Surrogate-model predictions

{"compound": "GaN (11−20) with an Ag (001) overlayer", "method": "ML-r²SCAN+rVV10", "remark": "this method failed its lab check", "ideal work of separation [J m⁻²]": 1.24}
{"compound": "P42/nmc HfO2(001) on Pa-3 PtP2(100)", "method": "ML-r²SCAN+rVV10", "ideal work of separation [J m⁻²]": 1.23}
{"compound": "P42/mnm IrO2(110) on P63/mmc PtSb(10-11)", "method": "ML-r²SCAN+rVV10", "ideal work of separation [J m⁻²]": 1.9}
{"compound": "tetragonal Ga2AsP (112) [zincblende (110)] covered by C15 YPt2 (110)", "method": "ML-r²SCAN+rVV10", "remark": "this method failed a lab check: work of separation", "ideal work of separation [J m⁻²]": 1.84}
{"compound": "rhombohedral B (11-20) covered by hexagonal LiPd (0001)", "method": "ML-r²SCAN+rVV10", "remark": "this method failed a lab check: work of separation", "ideal work of separation [J m⁻²]": 2.81}
{"compound": "Pbcn FeAl3Si2(001) on Pnma Pt2Ge3(100)", "method": "ML-r²SCAN+rVV10", "ideal work of separation [J m⁻²]": 3.37}
{"compound": "tetragonal Nb5Se4 (110) covered by hexagonal CuS (0001)", "method": "ML-r²SCAN+rVV10", "ideal work of separation [J m⁻²]": 1.39}
{"compound": "monoclinic MgMoO4 (110) covered by α-Pt2Si (112)", "method": "ML-r²SCAN+rVV10", "remark": "this method failed a lab check: work of separation", "ideal work of separation [J m⁻²]": 0.44}
{"compound": "Fd-3m ZrMo2(110) on R-3m Sb2Te2Se(0001)", "method": "ML-r²SCAN+rVV10", "remark": "this method failed a lab check: work of separation", "ideal work of separation [J m⁻²]": 2.5}
{"compound": "Fm-3m Rh(111) on Pm-3m PaIr3(100)", "method": "ML-r²SCAN+rVV10", "ideal work of separation [J m⁻²]": 4.89}
{"compound": "rhombohedral LaAlO3 (10-14) covered by cubic Cu3NbSe4 (110)", "method": "ML-r²SCAN+rVV10", "ideal work of separation [J m⁻²]": 0.9}
{"compound": "hexagonal BN (0001) covered by cubic LaNi2 (100)", "method": "ML-r²SCAN+rVV10", "remark": "this method failed a lab check: work of separation", "ideal work of separation [J m⁻²]": 0.6}